Properties predicted by machine learning for real and hypothetical materials (not simulated directly):

At the ML-r2SCAN level, cubic Sr₃Ir₄In₄ (space group I4̄3m) shows a shear modulus of 35 GPa.